Properties predicted by machine learning for known or invented materials (not simulated directly):

[ML-DFT (r2SCAN)] La solute in Pt at 800 K: grain-boundary segregation free energy ΔG_seg = -1.36 eV
[ML-DFT (r2SCAN)] Ti2Mn3Si(0001) surface (P6_3/mmc): H adsorption energy (r2SCAN) = -0.95 eV
[ML-r2SCAN+rVV10 with HSE06 band edges] cubic cadmium sulfide (110) on aluminum arsenate (01-12): barrier height for holes going from CdS to AlAsO4 = 2.56 eV
[ML-r2SCAN with HSE06 band edges] CaLa2O4 (Pnma), interstitial Ca (remark: further charges may be stable): (+/0) level relative to the valence band maximum = 4.56 eV
[ML-r2SCAN+rVV10] lutetium monosulfide (100)/tin monoxide (001) (remark: this method failed a lab check): work of interfacial separation = 0.66 J m⁻²
[ML-r2SCAN+rVV10] Ba2ZnAs2(130) surface (Cmc2_1), from the bulk band edges: VBM depth below vacuum = 2.92 eV
[an ML model of a learned potential] amorphous Sb81Al14Sc5 oxide: density = 4.26 g cm⁻³
[ML-DFT (r2SCAN)] Lu5Y24 (I-43m): predicted band gap = 0.00 eV
[ML-hybrid DFT (HSE06)] Mg2CoF6 (R3): predicted band gap = 5.27 eV
[ML-r2SCAN with HSE06 band edges] tantalum disulfide/gallium arsenide (100) metal-semiconductor junction (remark: this method failed a lab check): φ_Bn = 0.77 eV
[ML-DFT (r2SCAN)] V2AlSnC (P4_2/mcm): B_0 = 138 GPa
[ML-r2SCAN, quasi-harmonic to first order] Ti3Cr3GeCo (Ia-3): r2SCAN-calculated average linear thermal expansivity at T = 300 K = 9.8 ppm/K